AgGa5O8 [Cm]; ML-HSE06; estimated band gap: 2.54 eV
AgTe2Br [P21/c]; ML-HSE06; estimated band gap: 1.35 eV
RhPt2 [Pnma]; ML-HSE06; estimated band gap: 0.00 eV
Zn15SnSe16 [I-43m]; ML-HSE06; estimated band gap: 1.29 eV
AcRe2O8Br [C2/m]; ML-HSE06; estimated band gap: 3.83 eV
RhAsTe [P213]; ML-DD-RSH-CAM with spin-orbit coupling; estimated band gap: 0.81 eV
Li2Nb4VPO16 [R3m]; ML-HSE06; estimated band gap: 3.81 eV
TiCoBi [F-43m]; ML-HSE06; estimated band gap: 1.44 eV
AlVWCl12 [C2/m]; ML-HSE06; estimated band gap: 1.96 eV
Rb7S2O4F3 [C2]; ML-HSE06; estimated band gap: 3.26 eV
Zr7Ag3P2S10 [P321]; ML-HSE06+D3; estimated band gap: 0.00 eV
Sr2CdS3 [Pnma]; ML-DD-r2SCANH with spin-orbit coupling; estimated band gap: 3.86 eV
La2PSb [R-3m]; ML-HSE06; estimated band gap: 0.00 eV
CsRbTl2Cl4 [P2/m]; ML-HSE06; estimated band gap: 4.37 eV
C6H8N2O2 [P21/c]; ML-HSE06; estimated band gap: 4.02 eV
LaY10Ta4TcO28 [P2]; ML-HSE06; estimated band gap: 2.43 eV